Properties predicted by machine learning for materials that may not exist.

Task: estimate the ML-r2SCAN result for hexagonal Hf<sub>6</sub>CoSb<sub>2</sub> (P-62m, no. 189).
Answer: optical absorption per unit volume of a small spherical particle in water between 400 and 700 nm 14.2 μm²/μm³

Task: estimate the ML-HSE06+D3 result for Be9Zn6Cr5Te30 (P-3m1).
Answer: volume per atom 25.5 Å^3/atom

Task: estimate the ML-r2SCAN result for orthorhombic Pd<sub>5</sub>As<sub>2</sub>Ge (Pbam, no. 55).
Answer: optical absorption per unit volume of a small spherical particle in water between 400 and 700 nm 19.1 μm²/μm³

Task: estimate the ML-r2SCAN result for tetragonal Cr<sub>3</sub>Ni<sub>3</sub>Pt (P4/mmm, no. 123).
Answer: largest atom-resolved magnetic moment 2.87 Bohr magnetons

Task: estimate the ML-r2SCAN result for tetragonal Y<sub>3</sub>B<sub>3</sub>Ir<sub>2</sub>Rh<sub>4</sub> (P4<sub>2</sub>/mnm, no. 136).
Answer: R(650 nm) 55.2 %

Q: What does ML-r2SCAN give for orthorhombic HfTa<sub>5</sub>Ru<sub>6</sub> (Cmmm, no. 65)?
A: The reflection dip wavelength λ<sub>dip</sub> is 679 nm.

Task: estimate the ML-r2SCAN result for Sr2TmZnSn3Pt7 (P1).
Answer: interband part of Im ε(ω) at a photon energy of 1 eV 35.8

Task: estimate the ML-r2SCAN result for monoclinic Mg<sub>8</sub>NiPd<sub>2</sub> (C2/m, no. 12).
Answer: localised surface plasmon Q factor (−ε<sub>1</sub>/ε<sub>2</sub>) for 633 nm light 0.82

Q: What does ML-r2SCAN+rVV10 shifted to the HSE06 gap give for triclinic C<sub>7</sub>H<sub>18</sub>Br<sub>2</sub>N<sub>4</sub>OPdS (P-1, no. 2)?
A: The index of refraction at 589 nm is 1.82.

Task: estimate the ML-r2SCAN result for monoclinic BaCaZnInF<sub>8</sub> (P2<sub>1</sub>/c, no. 14).
Answer: ∂E<sub>g</sub>/∂p 0 meV/GPa

Task: estimate the ML-r2SCAN and r2SCAN+rVV10 result for orthorhombic ZnGeSe (Pmn2<sub>1</sub>, no. 31).
Answer: electronic dipole polarizability 12.1 Å³ per formula unit

Task: estimate the ML-r2SCAN result for orthorhombic BiCuO<sub>3</sub> (Pnma, no. 62).
Answer: vibrational free energy at 50 K 60.9 meV/atom